A fitted model's guesses.

Task: estimate the ML-r²SCAN+rVV10 on a learned potential's paths result for V(Sb) migration in ordered Al0.125Ga0.875Sb (F-43m, #216) (ion charge: -3, path: the easiest).
Answer: migration barrier 2.00 eV

Task: estimate the ML-r²SCAN on a learned potential's paths result for V(K) migration in KZnP3O9 (P-6c2, #188) (ion charge: 1, path: the easiest).
Answer: migration barrier 0.99 eV

Task: estimate the ML-r²SCAN on a learned potential's paths result for V(N) migration in Ac2Hf3Mn3FeN9 (P2/m, #10) (ion charge: -3, path: the easiest).
Answer: migration barrier 1.57 eV

Q: What does ML-HSE06 on a learned potential's paths give for V(Cu) migration in ludwigite-type Cu2FeO2(BO3) (ion charge: 2, path: the easiest)?
A: The migration barrier is 1.36 eV.

Q: What does ML-HSE06 on a learned potential's paths give for V(Ho) migration in Ho3TaO7 (C222_1, #20) (ion charge: 3, path: the easiest)?
A: The migration barrier is 2.40 eV.

Task: estimate the ML-r²SCAN on a learned potential's paths result for N migration by the vacancy mechanism in W2N (I41/amd) (path: the easiest).
Answer: migration barrier 1.98 eV

Task: estimate the ML-r²SCAN+rVV10 on a learned potential's paths result for diffusion of interstitial Mg in ordered Mg0.5Zn0.5Te (R3m, #160) (ion charge: 2, path: the easiest).
Answer: migration barrier 0.56 eV

Task: estimate the ML-HSE06 on a learned potential's paths result for Mg migration by the interstitial mechanism in MgTiO3 (R-3) (charge: 2, path: the easiest).
Answer: migration barrier 2.13 eV

Task: estimate the ML-r²SCAN on a learned potential's paths result for V(Ge) migration in GeSbO4 (Fdd2, #43) (ion charge: 2, path: the easiest).
Answer: migration barrier 2.05 eV

Q: What does ML-r²SCAN+rVV10 on a learned potential's paths give for V(S) migration in LiMg6InS8 (Fm-3m, #225) (ion charge: -2, path: the easiest)?
A: The migration barrier is 1.57 eV.

Q: What does ML-r²SCAN on a learned potential's paths give for V(N) migration in scandium nitride (F-43m, #216) (ion charge: -3, path: the easiest)?
A: The migration barrier is 2.19 eV.

Q: What does ML-r²SCAN on a learned potential's paths give for diffusion of interstitial Ge in Si3Ge4 (Cmcm, #63) (path: the easiest)?
A: The migration barrier is 0.34 eV.

Task: estimate the ML-r²SCAN on a learned potential's paths result for V(Si) migration in ordered Cu3Sn0.5Si0.5 (Pmm2, #25) (path: the easiest).
Answer: migration barrier 1.03 eV

Task: estimate the ML-r²SCAN on a learned potential's paths result for V(Mg) migration in Ti2MgN (P6_3/mmc, #194) (path: the easiest).
Answer: migration barrier 0.60 eV

Task: estimate the ML-r²SCAN+rVV10 on a learned potential's paths result for V(Si) migration in Ag16Cd8Si7CS32 (Cm, #8) (ion charge: 1, path: the easiest).
Answer: migration barrier 1.45 eV

Task: estimate the ML-r²SCAN on a learned potential's paths result for diffusion of interstitial Sr in strontium orthosilicate (P4_122, #91) (ion charge: 2, path: the easiest).
Answer: migration barrier 0.52 eV

Q: What does ML-HSE06 on a learned potential's paths give for Cd migration by the interstitial mechanism in MgCd6Te4Se3 (P-43m) (charge: 2, path: the easiest)?
A: The migration barrier is 0.53 eV.

Task: estimate the ML-HSE06 on a learned potential's paths result for V(O) migration in Rb4Ba3SnI2O5 (Pnma, #62) (ion charge: -2, path: the easiest).
Answer: migration barrier 0.70 eV

Q: What does ML-HSE06 on a learned potential's paths give for diffusion of interstitial N in ordered Sc0.5Al0.5N (Pmc2_1, #26) (path: the easiest)?
A: The migration barrier is 1.37 eV.

Q: What does ML-r²SCAN+rVV10 on a learned potential's paths give for Sr migration by the interstitial mechanism in Sr3Cu2Sb4 (C2/m) (charge: 3, path: the easiest)?
A: The migration barrier is 0.68 eV.

Task: estimate the ML-HSE06 on a learned potential's paths result for La migration by the vacancy mechanism in La9Al2Cu9Bi12P2 (I-43d) (charge: 2, path: the easiest).
Answer: migration barrier 2.20 eV

Task: estimate the ML-r²SCAN on a learned potential's paths result for V(Ni) migration in ScMg2Ni5 (I4/mmm, #139) (path: the easiest).
Answer: migration barrier 0.89 eV

Q: What does ML-HSE06 on a learned potential's paths give for V(O) migration in MnSnGeO5 (Pnma, #62) (ion charge: -2, path: the easiest)?
A: The migration barrier is 0.68 eV.